Neural-network predictions for known or invented materials (not simulated directly):

LaIrGeSi2 (I4mm); ML-r²SCAN; mean sound speed: 3.2 km/s
Sr2HfIn2Sn4 (I4/mmm); ML-r²SCAN; elastic constant (C13): 35 GPa